These calculated values have been blurred a little, so none is exact

Formula; Space group; System; Method; Remark; Result
alpha-SnO; P4/nmm; Y on Sn's site next to Y on Sn's site; approximate HSE06; -; E_bind (isolated defects minus complex) for neutral defects 0.78 eV
cubic diamond (C); -; Sn_C–V_C pair; approximate HSE06; -; E_bind (isolated defects minus complex) for (Sn_C–V_C)• formed from Sn_C× + V_C• 9.75 eV
wurtzite ZnO; P6₃mc, No. 186; Li_Zn–Na_Zn pair; approximate HSE06; "a level of Li_Zn(0) may be missing; Li_Zn probably holds its hole too weakly here; a level of Na_Zn may be missing"; E_bind (isolated defects minus complex) for Fermi energy at the valence band edge 0.47 eV
sinoite (Si₂N₂O); -; Al_Si–N_O pair; approximate HSE06; -; E_bind (isolated defects minus complex) for (Al_Si–N_O)× formed from Al_Si× + N_O× 0.63 eV
cubic GaAs; -; Ga_As–S_As pair; approximate HSE06; -; E_bind (isolated defects minus complex) for (Ga_As–S_As)• formed from Ga_As× + S_As• -0.06 eV
wurtzite GaN; -; Mn_Ga–Nᵢ pair; approximate HSE06; -; E_bind (isolated defects minus complex) for (Mn_Ga–Nᵢ)× formed from Mn_Ga′ + Nᵢ• 1.56 eV
rutile GeO2; P42/mnm; Sb on Ge's site next to a vacancy of Ge; approximate HSE06; "the host may rearrange around Sb_Ge–v_Ge(+1); v_Ge(0) can rearrange into a lower defect; the host may rearrange around v_Ge(0); v_Ge can rearrange into a lower defect"; E_bind (isolated defects minus complex) for (Sb_Ge–V_Ge)• formed from Sb_Ge• + V_Ge× 0.79 eV
MgO; Fm-3m; N on O's site next to a vacancy of Mg; approximate HSE06; N_O–v_Mg can rearrange into a lower defect; E_bind (isolated defects minus complex) for Fermi energy at the conduction band edge -1.61 eV
α-Al2O3; R-3c; Ca on Al's site next to a vacancy of Al; approximate HSE06; "Ca_Al–v_Al can rearrange into a lower defect; v_Al can rearrange into a lower defect"; E_bind (isolated defects minus complex) for (Ca_Al–V_Al)′′ formed from Ca_Al′ + V_Al′ 0.79 eV
HfZrO4; Pc; W on Hf's site next to a vacancy of Zr, an ordered alloy; approximate HSE06; "some electrons of W_Hf–v_Zr(-8) may be the host's own; W_Hf–v_Zr(-8) may not be converged; the host may rearrange around W_Hf–v_Zr(-8); some electrons of W_Hf(-6) may be the host's own; W_Hf(-6) may not be converged; the host may rearrange around W_Hf(-6); v_Zr can rearrange into a lower defect; a level of W_Hf–v_Zr may be missing"; E_bind (isolated defects minus complex) for Fermi energy at the conduction band edge -1.53 eV
diamond cubic Si; Fd3̄m, No. 227; In_Si–Zn_Si pair; approximate HSE06; -; E_bind (isolated defects minus complex) for (In_Si–Zn_Si)× formed from In_Si× + Zn_Si× 1.23 eV
alpha-quartz SiO₂; -; As_Si–V_O pair; approximate HSE06; the host may rearrange around As_Si–v_O(+1); E_bind (isolated defects minus complex) for (As_Si–V_O)• formed from As_Si• + V_O× 2.79 eV
wurtzite AlN; -; Y_Al–Nᵢ pair; approximate HSE06; -; E_bind (isolated defects minus complex) for (Y_Al–Nᵢ)× formed from Y_Al× + Nᵢ× 0.51 eV
hexagonal La₂O₃; -; Ge_La–N_O pair; approximate HSE06; -; E_bind (isolated defects minus complex) for (Ge_La–N_O)× formed from Ge_La• + N_O′ 1.47 eV
Ge-I; -; S_Ge–Sn_Ge pair; approximate HSE06; -; E_bind (isolated defects minus complex) for (S_Ge–Sn_Ge)• formed from S_Ge• + Sn_Ge× 0.39 eV
baddeleyite-type HfO₂; -; Mg_Hf–Y_Hf pair; approximate HSE06; "the host may rearrange around Mg_Hf–Y_Hf(+2); the host may rearrange around Mg_Hf(+1); the host may rearrange around Y_Hf(+1)"; E_bind (isolated defects minus complex) for (Mg_Hf–Y_Hf)•• formed from Mg_Hf• + Y_Hf• 0.59 eV
tetragonal TiSrO₃; -; Al_Ti–F_O pair; approximate HSE06; "sensitive to the host's soft mode; the perfect host can distort, which the reference lacks"; E_bind (isolated defects minus complex) for (Al_Ti–F_O)× formed from Al_Ti′ + F_O• 0.29 eV
rutile SnO₂; P4₂/mnm, No. 136; In_Sn–Sb_Sn pair; approximate HSE06; -; E_bind (isolated defects minus complex) for (In_Sn–Sb_Sn)• formed from In_Sn× + Sb_Sn• 0.21 eV
beta-Ga₂O₃; C2/m, No. 12; Zn_Ga–Zr_Ga pair; approximate HSE06; -; E_bind (isolated defects minus complex) for (Zn_Ga–Zr_Ga)× formed from Zn_Ga′ + Zr_Ga• 0.91 eV
h-BN; P63/mmc; C on B's site next to N on B's site; approximate HSE06; -; E_bind (isolated defects minus complex) for neutral defects 0.78 eV
monoclinic ZrO₂; -; Ta_Zr–V_O pair; approximate HSE06; -; E_bind (isolated defects minus complex) for Fermi level at the host's own trapped hole's level -0.28 eV
4H-SiC; P63mc; B on Si's site next to a vacancy of Si; approximate HSE06; "B_Si–v_Si can rearrange into a lower defect; v_Si can rearrange into a lower defect"; E_bind (isolated defects minus complex) for (B_Si–V_Si)′′ formed from B_Si′ + V_Si′ -0.41 eV
C-type Y₂O₃; -; Ca_Y–Ge_Y pair; approximate HSE06; "some electrons of Ca_Y–Ge_Y(-4) may be the host's own; some electrons of Ge_Y(-3) may be the host's own"; E_bind (isolated defects minus complex) for (Ca_Y–Ge_Y)′′′′ formed from Ca_Y′ + Ge_Y′′′ -0.82 eV
2H-MoS₂; -; F_S–N_S pair; approximate HSE06; -; E_bind (isolated defects minus complex) for Fermi energy at mid-gap 1.23 eV